Machine-learning estimates, not calculations

| compound | case | method | remark | ε(0/-1) − E_V [eV] |
|---|---|---|---|---|
| silicon | one Pt atom in place of a host Si atom as a nearest neighbour of an extra N atom between lattice sites | ML-HSE06 | shallow levels aren't counted | 0.69 |